Crystal & Functional & Remark & Result \\
\hline
Pt(100)/BaS2(112) [I4/mcm] stack & ML-r²SCAN+rVV10 & this method failed a lab check & work of separation 2.10 J/m² \\
β-Al0.5In0.5GaO3/β-Al1.5Ga0.5O3 interface, coherently strained to (010)-oriented β-Al0.75In0.25GaO3 & an ML model of a dielectric-dependent hybrid + SOC & this method failed a lab check & electron barrier from the first layer into the second 1.59 eV \\